Estimates for ideal, clean interfaces

Within ML-predicted r²SCAN+rVV10, hexagonal Co(0001) grown on CsH(100) (remark: this method failed a lab check: work of separation) is found to have a work of separation of 0.41 J m-2.

Within ML-predicted r²SCAN+rVV10, Pd₅B₂(201) grown on TlAgTe(001) (remark: this method failed a lab check: work of separation) is found to have a work of separation of 1.83 J m-2.

NaI(110) grown on CuInTe₂(110) was studied in ML-predicted r²SCAN+rVV10, where its work of separation equals 0.47 J m-2.

Ir(110) grown on NbAu₂(11-20) was studied in ML-predicted r²SCAN+rVV10, where its work of separation equals 5 J m-2.

CoPt(100) grown on Ca₄P₂O(001) was studied in ML-predicted r²SCAN+rVV10 (remark: this method failed a lab check: work of separation), where its work of separation equals 1.86 J m-2.

LaRh₂(110) grown on VNi₃(001) was studied in ML-predicted r²SCAN+rVV10, where its work of separation equals 4.2 J m-2.

Within ML-predicted r²SCAN+rVV10, V₃S(101) grown on BeO(10-10) (remark: this method failed a lab check: work of separation) is found to have a work of separation of 1.02 J m-2.

P-3m1 BaMg2Bi2(10-11) on P63/mmc GaS(0001) was studied in ML-predicted r²SCAN+rVV10, where its work of separation equals 0.33 J m-2.

Within ML-predicted r²SCAN+rVV10, Al(111) grown on SiO₂(101) (I-42d) (remark: this method failed a lab check: work of separation) is found to have a work of separation of 1.91 J m-2.

Within ML-predicted r²SCAN+rVV10, Zr(10-11) grown on MgAl₂O₄(110) (remark: this method failed a lab check: work of separation) is found to have a work of separation of 2.16 J m-2.

Within ML-predicted r²SCAN+rVV10, GdGaO₃(100) grown on rhombohedral GeTe(11-20) is found to have a work of separation of 0.52 J m-2.

Rb₂PbCl₆(110) grown on ScAlO₃(001) was studied in ML-predicted r²SCAN+rVV10, where its work of separation equals 0.56 J m-2.

BiSe₂(100) grown on BaSnO₃(110) was studied in ML-predicted r²SCAN+rVV10, where its work of separation equals 1.26 J m-2.

Within ML-predicted r²SCAN+rVV10, Cu₃Au(111)/YAlO₃(001) (remark: this method failed a lab check: a work of adhesion's change between two substrates) is found to have a work of separation of 1.06 J m-2.

CoAl(110) grown on TiAlN₂(001) [rock salt (100)] was studied in ML-predicted r²SCAN+rVV10, where its work of separation equals 2.79 J m-2.

Within ML-predicted r²SCAN+rVV10, YB₂(11-20) grown on Ca₃SiO(110) (remark: this method failed a lab check: work of separation) is found to have a work of separation of 1.48 J m-2.

Within ML-predicted r²SCAN+rVV10, Ca(001)/Ta-terminated tungsten carbide-type TaN(10−11) (remark: this method has passed no lab check, and failed one on pairs that react) is found to have a work of separation of 2.38 J m-2.

Within ML-predicted r²SCAN+rVV10, Hf₂Ge(101) grown on BPO₄(100) (remark: this method failed a lab check: work of separation) is found to have a work of separation of 0.75 J m-2.

P6/mmm BaAg5(10-10) on P6/mmm NbB2(10-11) was studied in ML-predicted r²SCAN+rVV10, where its work of separation equals 1.71 J m-2.

Pm-3m NbO(100) on Pnnm CaCl2(010) was studied in ML-predicted r²SCAN+rVV10 (remark: this method failed a lab check: work of separation), where its work of separation equals 0.75 J m-2.

Yb(110) grown on NaMgF₃(001) was studied in ML-predicted r²SCAN+rVV10 (remark: this method failed a lab check: work of separation), where its work of separation equals 0.7 J m-2.

Within ML-predicted r²SCAN+rVV10, ilmenite-type CaSnO₃(10-14) grown on CuBr(110) is found to have a work of separation of 0.8 J m-2.

C2/m NbTe2(20-1) on Pmn21 Cu2CdSiS4(010) was studied in ML-predicted r²SCAN+rVV10 (remark: this method failed a lab check: work of separation), where its work of separation equals 0.36 J m-2.

Pm-3m Cu3Au(100) on P63/mmc Pm(0001) was studied in ML-predicted r²SCAN+rVV10, where its work of separation equals 2.97 J m-2.

LaSe(100) grown on HfC(100) was studied in ML-predicted r²SCAN+rVV10, where its work of separation equals 1.15 J m-2.

Within ML-predicted r²SCAN+rVV10, TaB₂(10-12) grown on MoP(10-10) is found to have a work of separation of 3.49 J m-2.

AlAs(111)B grown on SrF₂(111) was studied in ML-predicted r²SCAN+rVV10, where its work of separation equals 0.64 J m-2.

Pb(100) grown on HfN(100) was studied in ML-predicted r²SCAN+rVV10, where its work of separation equals 1.3 J m-2.

Within ML-predicted r²SCAN+rVV10, Nb₅Se₄(100) grown on BaTe(100) (remark: this method failed a lab check: work of separation) is found to have a work of separation of 0.22 J m-2.

Within ML-predicted r²SCAN+rVV10, Ca(111) grown on CsN₃(101) (remark: this method failed a lab check: work of separation) is found to have a work of separation of 0.66 J m-2.

Within ML-predicted r²SCAN+rVV10, TaIr₃(111) grown on CoSi₂(110) is found to have a work of separation of 4.71 J m-2.

Within ML-predicted r²SCAN+rVV10, CuPd(110)/N-terminated Ti₃AlN(111) (remark: this method has passed no lab check, and failed one on pairs that react) is found to have a work of separation of 3.13 J m-2.